The (21-30) surface of AlZrHf2 [P6_3/mmc, #194] was studied in ML-r2SCAN, where its surface energy γ equals 1.96 J/m2.
AlZr3C2 [P6_3/mmc, #194] was studied in ML-r2SCAN, where its direction-averaged coefficient of linear thermal expansion (CLTE) at 300 K equals 6.6 ppm/°C.
Within ML-r2SCAN, the (001) surface of Be2PdSe2S [P-4m2] is found to have a surface energy γ of 0.62 J/m2.
Within ML-r2SCANh, YScAlSbS6 [Pmn21] is found to have a clamped-ion dielectric permittivity ε(∞) of 6.34.
Dy/c-BN(001) was studied in ML-r2SCAN, where its interfacial energy per unit area (γ_int) equals 0.88 J/m2.
The (10-17) surface of TaAuF6 [R-3, #148] was studied in ML-r2SCAN+rVV10, where its surface energy γ equals 0.22 J/m2.
Within ML-r2SCAN, the (10-11) surface of LiYS2 [R-3m] is found to have a surface energy γ of 0.59 J/m2.
Within ML-r2SCAN+rVV10 with HSE06 band edges, an O self-interstitial (O(i)) in La3Gd2Si2BiO13 [P-43m, #215] (remark: further charges may be stable) is found to have a (−1/0) defect level above the top of the valence band of 1.59 eV.